Task: estimate the ML-r²SCAN result for monoclinic Cu3AuGe3 in C2/m.
Answer: bulk modulus B0 104 GPa

Task: estimate the ML-r²SCAN result for triclinic Na2BeSiSe4 in P1.
Answer: bulk modulus B0 30.4 GPa

Q: What does ML-r2SCAN with hybrid band edges give for amorphous Sm2O3 on InSb (remark: a learned potential made the glass; this method failed a lab check; 4f levels left out)?
A: The conduction-edge offset (barrier for electrons) is 2.74 eV.

Task: estimate the ML-r2SCAN+U result for triclinic MoAs4O12 in P-1 (remark: without LO-TO splitting).
Answer: highest-frequency Γ mode without LO–TO splitting 987 1/cm

Q: What does ML-r2SCAN+U+rVV10 give for orthorhombic Li2NiBr4 in Cmmm?
A: The average electron effective mass is 4.0 m₀.

Q: What does ML-HSE give for triclinic C24H26Fe in P-1?
A: The predicted electronic band gap is 4.03 eV.

Task: estimate the ML-r2SCAN+rVV10 result for monoclinic thulium vanadate in C2/c.
Answer: bulk modulus B0 155 GPa

Q: What does ML-HSE give for a sulfur vacancy defect in monoclinic NaTaS5 in P2_1/c (remark: further charges may be stable)?
A: The acceptor ionization energy (-1/0) is 1.88 eV.